* vanadium in molybdenum at 450 K: ML-r2SCAN grain boundary segregation free energy -0.03 eV
* Hf₃Zn₂O in P4₁32: ML-r2SCAN, quasi-harmonic to first order average linear CTE at 300 K (r2SCAN) 9.7 ×10⁻⁶ K⁻¹